Surrogate-model predictions

α-aluminum oxide, Li_Al-Fe_Al by surrogate HSE06 => pair binding energy (positive means attraction) for Fermi energy at the valence band edge -0.37 eV
α-quartz SiO2 (space group P3221), Fe on Si's site next to a vacancy of Si by surrogate HSE06 => pair binding energy (positive means attraction) for (Fe_Si–Va_Si)′′′ formed from Fe_Si′ + Va_Si′′ -0.02 eV
rutile titania (space group P42/mnm, #136), Cr_i-Na_Ti by surrogate HSE06 => pair binding energy (positive means attraction) for (Na_Ti–Cr_i)′ formed from Na_Ti′′′ + Cr_i^•• 0.65 eV
sinoite (disilicon dinitride oxide), Li_i-In_Si by ML-predicted HSE06 => pair binding energy (positive means attraction) for (In_Si–Li_i)′′ formed from In_Si′ + Li_i′ 0.07 eV
ZnO (zinc(II) oxide), Cr_i-La_Zn by surrogate HSE06 => pair binding energy (positive means attraction) for (La_Zn–Cr_i)^• formed from La_Zn^• + Cr_i^× 0.18 eV
wurtzite AlN (space group P63mc), C on Al's site next to Mo on Al's site by ML-HSE06 => pair binding energy (positive means attraction) for (C_Al–Mo_Al)′′ formed from C_Al′ + Mo_Al′ 1.64 eV
diamond cubic Si (space group Fd-3m), Sb on Si's site next to interstitial Li by surrogate HSE06 => pair binding energy (positive means attraction) for neutral defects -0.1 eV
ferroelectric orthorhombic hafnia, F_i-I_O by surrogate HSE06 => pair binding energy (positive means attraction) for (I_O–F_i)′′ formed from I_O′ + F_i′ 0.63 eV
β-gallium(III) oxide (space group C2/m, #12), Li_i-P_Ga by surrogate HSE06 => pair binding energy (positive means attraction) for neutral defects 0.38 eV
4H-silicon carbide, N_i-Cl_C by surrogate HSE06 => pair binding energy (positive means attraction) for (Cl_C–N_i)^•• formed from Cl_C^•• + N_i^× 2 eV
zinc-blende SiGe, N_Ge-Ga_Ge, an ordered alloy by surrogate HSE06 => pair binding energy (positive means attraction) for Fermi energy at the valence band edge 0.5 eV
zinc-blende GaAs (space group F-43m), Cu on Ga's site next to Na on Ga's site by surrogate HSE06 => pair binding energy (positive means attraction) for (Cu_Ga–Na_Ga)^× formed from Cu_Ga^× + Na_Ga^× 0.52 eV
hexagonal lanthana (space group P-3m1, #164), Zr_La-Ga_La by ML-HSE06 => pair binding energy (positive means attraction) for neutral defects 0.38 eV
monoclinic InGaZnO4 (IGZO) (space group P2/m, #10), Ga_In-Be_Zn, an ordered alloy by estimated HSE06 => pair binding energy (positive means attraction) for (Be_Zn–Ga_In)^× formed from Be_Zn^× + Ga_In^× -0.02 eV
CdTe (cadmium telluride), Hf_Cd-Ag_Cd by estimated HSE06 => pair binding energy (positive means attraction) for (Ag_Cd–Hf_Cd)^• formed from Ag_Cd′ + Hf_Cd^•• 0.57 eV
C (space group Fd-3m), As on C's site next to interstitial N by estimated HSE06 => pair binding energy (positive means attraction) for (As_C–N_i)^• formed from As_C^• + N_i^× 0.01 eV
monoclinic zirconium dioxide (space group P21/c, #14), Na_i-Ti_Zr by ML-estimated HSE06 => pair binding energy (positive means attraction) for Fermi energy at the conduction band edge 0.78 eV
HfZrO4 (space group Pc), Be on Zr's site next to Sr on Hf's site, an ordered alloy by estimated HSE06 => pair binding energy (positive means attraction) for neutral defects 2.11 eV
wurtzite GaN (space group P63mc), interstitial F next to interstitial Ga by ML-predicted HSE06 => pair binding energy (positive means attraction) for Fermi energy at the conduction band edge 1.11 eV
diamond-cubic Ge (space group Fd-3m), B on Ge's site next to interstitial Mn by estimated HSE06 => pair binding energy (positive means attraction) for Fermi energy at the valence band edge 0.7 eV
rutile GeO2 (space group P42/mnm), Sr on Ge's site next to a vacancy of Ge by ML-predicted HSE06 => pair binding energy (positive means attraction) for (Sr_Ge–Va_Ge)′ formed from Sr_Ge′ + Va_Ge^× 2.66 eV
wurtzite BeO (space group P63mc), Ge on Be's site next to Ge on Be's site by estimated HSE06 => pair binding energy (positive means attraction) for (Ge_Be–Ge_Be)^•••• formed from Ge_Be^•• + Ge_Be^•• -2.96 eV
InP (indium(III) phosphide), C_In-As_In by surrogate HSE06 => pair binding energy (positive means attraction) for neutral defects 0.65 eV
bixbyite In2O3 (space group Ia-3), P on In's site next to interstitial Na by surrogate HSE06 => pair binding energy (positive means attraction) for (P_In–Na_i)^•• formed from P_In^• + Na_i^• 0.08 eV
β-Si3N4 (space group P63/m), Ca on Si's site next to Ga on Si's site by ML-HSE06 => pair binding energy (positive means attraction) for Fermi energy at the conduction band edge -1.31 eV